Machine-learning estimates:

ML-r²SCAN+rVV10 predicts that Fm-3m ZrN(100) on Pm-3m ZrRu(111) (remark: this method failed a lab check) has an ideal work of separation of 3.52 J m⁻².

ML-r²SCAN predicts that RaCa4YHCl6O3 (space group P21/c) has a formation enthalpy of -2.86 eV/atom.

ML-r²SCAN predicts that SrAu3Zn2 (space group Cmcm) has an elastic shear modulus of 20.0 GPa.

ML-r²SCAN+rVV10 predicts that orthorhombic Se2TeZn3(1 0 0) surface (space group Cmc2_1) has an E_vac − E_VBM of 5.87 eV.

ML-r²SCAN+rVV10 predicts that Cd2Be3Se4S (space group P4bm) has a predicted E_g of 2.54 eV.

ML-r²SCAN with HSE06 band edges predicts that TiGa3 on Ge(111) (remark: this method failed a lab check) has a Schottky barrier Φ_n of 0.58 eV.

ML-r²SCAN predicts that trigonal Ba3O8Si2Sr(10-10) surface (space group P-3m1) has a surface formation energy of 0.85 J m⁻².

ML-r²SCAN gives CaCoRePdO6 (space group R-3) a formation enthalpy of -1.72 eV/atom.